Machine-learning estimates, not calculations

Q: What does ML-DFT-HSE06 give for a complex of silicon at the tin position and yttrium at the tin position in rutile SnO2 (No. 136)?
A: The binding energy Eb ((Si_Sn-Y_Sn)⁺¹ formed from Si_Sn⁺¹ + Y_Sn⁰, > 0 is attractive) is 0.95 eV.

Task: estimate the ML-DFT-HSE06 result for a complex of lutetium at the hafnium position and iron in an interstitial position in m-HfO2.
Answer: binding energy Eb ((Lu_Hf-Fe_i)⁻³ formed from Lu_Hf⁻¹ + Fe_i⁻², > 0 is attractive) -0.14 eV

Task: estimate the estimated DFT-HSE06 result for a complex of zinc at the hafnium position and zinc at the hafnium position in ordered Hf0.5Zr0.5O2 (No. 7) (modeled as an ordered alloy) (remark: shallow levels aren't counted).
Answer: (-4/-2) defect level above the top of the valence band 1.82 eV

Q: What does estimated DFT-r2SCAN give for Ga migration by the interstitial mechanism in C (Fd-3m) (diamond-cubic, charge -1)?
A: The migration barrier is 4.46 eV.

Q: What does surrogate DFT-HSE06 give for a complex of fluorine at the silicon position and antisite silicon on the carbon sublattice in 4H-SiC?
A: The binding energy Eb ((F_Si-Si_C)⁻² formed from F_Si⁻² + Si_C⁰, > 0 is attractive) is 2.91 eV.

Task: estimate the estimated DFT-HSE06 result for a complex of rhenium at the molybdenum position and silicon at the molybdenum position in molybdenite (MoS2) (No. 194) (remark: shallow levels aren't counted).
Answer: (-1/0) defect level below the bottom of the conduction band 1.1 eV

Q: What does estimated DFT-HSE06 give for a complex of fluorine at the oxygen position and niobium at the silicon position in α-quartz SiO2 (No. 154)?
A: The binding energy Eb ((F_O-Nb_Si)⁰ formed from F_O⁰ + Nb_Si⁰, > 0 is attractive) is 2.3 eV.

Q: What does surrogate DFT-HSE06 give for Sn on Zn's site next to interstitial Co in zinc-blende ZnS (F-43m) (remark: shallow levels aren't counted)?
A: The (+1/+3) defect level above the top of the valence band is 1.26 eV.

Task: estimate the surrogate DFT-HSE06 result for a complex of beryllium at the zirconium position and selenium at the oxygen position in monoclinic ZrO2 (No. 14) (remark: shallow levels aren't counted).
Answer: (-2/0) defect level above the top of the valence band 2.43 eV

Task: estimate the ML-DFT-HSE06 result for a complex of beryllium at the gallium position and hafnium at the gallium position in wurtzite GaN.
Answer: binding energy Eb ((Be_Ga-Hf_Ga)⁰ formed from Be_Ga⁻¹ + Hf_Ga⁺¹, > 0 is attractive) 0.59 eV

Q: What does ML-estimated DFT-HSE06 give for a complex of lanthanum at the hafnium position and yttrium at the hafnium position in hafnon (HfSiO4)?
A: The binding energy Eb ((La_Hf-Y_Hf)⁻¹ formed from La_Hf⁰ + Y_Hf⁻¹, > 0 is attractive) is -0.01 eV.

Task: estimate the surrogate DFT-HSE06 result for a complex of calcium at the scandium position and hafnium at the scandium position in C-type Sc2O3 (remark: shallow levels aren't counted).
Answer: (0/+1) defect level above the top of the valence band 0.41 eV

Q: What does estimated DFT-r2SCAN give for diffusion of gallium-site lanthanum via gallium vacancies in zinc blende GaP (No. 216) (triply negative)?
A: The migration barrier is 2.43 eV.

Q: What does ML-predicted DFT-HSE06 give for Cu on B's site next to Ga on B's site in h-BN (P63/mmc)?
A: The binding energy Eb ((Cu_B-Ga_B)⁰ formed from Cu_B⁰ + Ga_B⁰, > 0 is attractive) is 0.61 eV.

Task: estimate the estimated DFT-HSE06 result for P on Si's site next to Pd on Si's site in diamond cubic Si (Fd-3m) (remark: shallow levels aren't counted).
Answer: (0/+1) defect level below the bottom of the conduction band 0.59 eV

Task: estimate the surrogate DFT-HSE06 result for P on O's site next to Se on O's site in wurtzite BeO (P63mc) (remark: shallow levels aren't counted).
Answer: (+3/+4) defect level above the top of the valence band 0.19 eV